Within ML-HSEsol, triclinic CaMg₇S₈Te₈Zn₈ in P1 is found to have a predicted band gap of 2.76 eV.